Q: What does ML-r2SCAN give for tetragonal F2Ni3PtSn4 (#115)?
A: The estimated band gap with spin-orbit coupling is 0.00 eV.

Task: estimate the ML-r2SCAN+U and HSE06 result for orthorhombic SnFe3Te4 (#59).
Answer: elastic constant (C12) 17 GPa

Task: estimate the ML-r2SCAN result for cubic GdPd2 (#227).
Answer: log moment slope with log volume 0.06

Task: estimate the ML-r2SCAN+rVV10 shifted to the HSE06 gap result for rhombohedral MnZr6Br12 (#148).
Answer: onset of direct absorption at 1 per μm 1.17 eV

Task: estimate the ML-r2SCAN result for orthorhombic Ti3Nb2Pt (#65).
Answer: reflectance (450 nm) 55.4 %

Q: What does ML-r2SCAN give for orthorhombic Ca2Si (#62) (at a temperature of 300 K)?
A: The lattice thermal conductivity in 100 nm grains is 1.97 W/(m K).

Task: estimate the ML-r2SCAN+rVV10 result for monoclinic Cs4Hg3Te7 (#8).
Answer: net magnetic moment 0.000 μB/atom

Q: What does ML-r2SCAN give for NbSi13 (C2/m)?
A: The interband ε2 (1.25 eV) is 8.7.